{"compound": "La4Co2Pd", "space_group": "I-42d", "method": "ML-r2SCAN", "Drude plasma energy ħΩ_p [eV]": 1.5}
{"compound": "Tm2Mg6Sc3Pd11Pb", "space_group": "P63mc", "method": "ML-r2SCAN", "Drude plasma energy ħΩ_p [eV]": 3.5}
{"compound": "Hf2Co3Cu4", "space_group": "Fmmm", "method": "ML-r2SCAN", "Drude plasma energy ħΩ_p [eV]": 3.5}
{"compound": "Y2Pd3FeAu4", "space_group": "Pmn21", "method": "ML-r2SCAN", "Drude plasma energy ħΩ_p [eV]": 3.1}
{"compound": "VPd5Se", "space_group": "P4/mmm", "method": "ML-r2SCAN", "Drude plasma energy ħΩ_p [eV]": 2.7}
{"compound": "In3SbTe3Se4F", "space_group": "C2/m", "method": "ML-r2SCAN+rVV10", "Drude plasma energy ħΩ_p [eV]": 1.9}
{"compound": "ScAu5Sn6", "space_group": "Immm", "method": "ML-r2SCAN", "Drude plasma energy ħΩ_p [eV]": 4.8}
{"compound": "CaCo3Pd3As4", "space_group": "P-6m2", "method": "ML-r2SCAN", "Drude plasma energy ħΩ_p [eV]": 2.4}
{"compound": "Pt3Sn2Ge2", "space_group": "C2/m", "method": "ML-r2SCAN", "Drude plasma energy ħΩ_p [eV]": 5.2}
{"compound": "Ca2ScTa4Ga3", "space_group": "P-4m2", "method": "ML-r2SCAN", "Drude plasma energy ħΩ_p [eV]": 2.9}
{"compound": "Nd8CoGa3", "space_group": "Imm2", "method": "ML-r2SCAN", "Drude plasma energy ħΩ_p [eV]": 1.5}
{"compound": "Ca2ScAu2", "space_group": "P4/mbm", "method": "ML-r2SCAN", "Drude plasma energy ħΩ_p [eV]": 2.8}
{"compound": "Ta3Ni3Mo4Rh3", "space_group": "C2/m", "method": "ML-r2SCAN", "Drude plasma energy ħΩ_p [eV]": 3.5}
{"compound": "LaRhIr", "space_group": "Imma", "method": "ML-r2SCAN", "Drude plasma energy ħΩ_p [eV]": 3.6}
{"compound": "BaIn2SnBi2", "space_group": "Pmc21", "method": "ML-r2SCAN+rVV10", "Drude plasma energy ħΩ_p [eV]": 2.6}
{"compound": "ScAu4Sn3", "space_group": "I4/mmm", "method": "ML-r2SCAN", "Drude plasma energy ħΩ_p [eV]": 5.5}
{"compound": "WCo6Cu5", "space_group": "Pcca", "method": "ML-r2SCAN", "Drude plasma energy ħΩ_p [eV]": 3.2}
{"compound": "HfTa6Mo5", "space_group": "P4/mmm", "method": "ML-r2SCAN", "Drude plasma energy ħΩ_p [eV]": 5.8}
{"compound": "Na2CaZnBi2", "space_group": "Pmc21", "method": "ML-r2SCAN+rVV10", "Drude plasma energy ħΩ_p [eV]": 0.4}
{"compound": "ZrNb2Fe5", "space_group": "R3m", "method": "ML-r2SCAN", "Drude plasma energy ħΩ_p [eV]": 2.7}
{"compound": "Y2Zr3P5Ir5", "space_group": "P-62m", "method": "ML-r2SCAN", "Drude plasma energy ħΩ_p [eV]": 2.8}
{"compound": "CaPtAuSi2", "space_group": "I-4m2", "method": "ML-r2SCAN", "Drude plasma energy ħΩ_p [eV]": 5.5}
{"compound": "Ca5Al2Bi6", "space_group": "Pbam", "method": "ML-r2SCAN", "Drude plasma energy ħΩ_p [eV]": 1.4}
{"compound": "CaAl", "space_group": "Pbcm", "method": "ML-r2SCAN", "Drude plasma energy ħΩ_p [eV]": 2.4}
{"compound": "Li7LaCo7Ni4As9", "space_group": "I4/mmm", "method": "ML-r2SCAN", "Drude plasma energy ħΩ_p [eV]": 2.9}
{"compound": "Cs6HfMn2Se6S3", "space_group": "R-3m", "method": "ML-r2SCAN+rVV10", "Drude plasma energy ħΩ_p [eV]": 0.7}
{"compound": "Hf2Ta2Ru", "space_group": "I4/mmm", "method": "ML-r2SCAN", "Drude plasma energy ħΩ_p [eV]": 4.9}
{"compound": "CrVOI2", "space_group": "P42/mmc", "method": "ML-r2SCAN", "Drude plasma frequency calculated with r2SCAN [eV]": 1.9}
{"compound": "LiBa2Ge3", "space_group": "Fmmm", "method": "ML-r2SCAN", "Drude plasma energy ħΩ_p [eV]": 1.0}
{"compound": "SnCoIrZn", "space_group": "F-43m", "method": "ML-r2SCAN", "Drude plasma energy ħΩ_p [eV]": 4.5}
{"compound": "Ba3Sr3In4Ge6", "space_group": "R3m", "method": "ML-r2SCAN", "Drude plasma energy ħΩ_p [eV]": 1.0}
{"compound": "Pd5Al3", "space_group": "C2/c", "method": "ML-r2SCAN", "Drude plasma energy ħΩ_p [eV]": 4.6}